ML estimates for known or invented materials:

Within ML-DFT (r2SCAN), the Cu–Sc antisite pair in Cu₂₀Sc₃B₆ (space group Fm3̄m, no. 225) (charge: 0) is found to have a total energy change on exchanging the positions of two nearby atoms of 1.41 eV. Zn and Al on each other's sites in Y2Zn2Al (space group Cmmm) (charge: 0) was studied in ML-DFT (r2SCAN), where its total energy change on exchanging the positions of two nearby atoms equals 0.33 eV. Within ML-r2SCAN+rVV10, N and O on each other's sites in C2H5NaN3O4PS (space group P-1) (charge: 0) is found to have a total energy change on exchanging the positions of two nearby atoms of 0.70 eV. The Si–Ge antisite pair in GeSi₃ (space group R3m, no. 160) (charge: 0) was studied in ML-DFT (r2SCAN), where its total energy change on exchanging the positions of two nearby atoms equals 0.00 eV. Within ML-DFT (r2SCAN), the Mo–C antisite pair in Mo₃C₂H (space group P6̄2m, no. 189) (charge: 0) is found to have a total energy change on exchanging the positions of two nearby atoms of 7.95 eV. Within ML-r2SCAN+U, the Fe–Nb antisite pair in NbFeBiCaO₆ (space group Pc, no. 7) (charge: 0) is found to have a total energy change on exchanging the positions of two nearby atoms of 0.57 eV. Within ML-DFT (r2SCAN), the Al–Ga antisite pair in Al₂GaP₃ (space group Cc, no. 9) (charge: 0) is found to have a total energy change on exchanging the positions of two nearby atoms of 0.00 eV. The N–Cd antisite pair in CdZn₂N₃ (space group P2₁3, no. 198) (charge: 0) was studied in ML-DFT (r2SCAN), where its total energy change on exchanging the positions of two nearby atoms equals 3.50 eV.